Estimated by a model fitted to DFT

Ca (100)/Au (111) interface / ML-r2SCAN+rVV10 / work of separation: 2.77 J/m²
CaTe (100)/PbBrF (001) interface / ML-r2SCAN+rVV10 / work of separation: 0.24 J/m²